These calculated values have been blurred a little, so none is exact

monoclinic hafnium(IV) oxide, O-site vacancy neighboring an O-site vacancy by approximate HSE06 -> transition level above valence band (+3/+2) 3.43 eV